Machine-learning estimates, not calculations

Q: What does ML-estimated HSE06 give for a complex of silver on the hafnium site and nitrogen substituting for oxygen in monoclinic HfO2 (space group P21/c)?
A: The binding energy (positive if they attract) (Ag_Hf(-1) + N_O(+4) → Ag_Hf–N_O(+3)) is 3.15 eV.